Estimates, from a fitted model

For each compound: ML-estimated band gap [eV]; ML-estimated bulk modulus [GPa]
Bi₂Te₂.₉₇S₀.₀₃ | 0.17 34.1
RbHf₃HO₇ | 5.06 124
Rb2AgDyBr5.84I0.16 | 3.72 19.7
RbTbSe₀.₅S₁.₅ | 3.37 44.3
CsAl5Cd4S12 | 3.43 34.6
P₂Se | 1.93 14.1
ordered GaSi₀.₅Sn₀.₅O₃ (Fdd2) | 3.74 75
YMgAsO | 2.07 87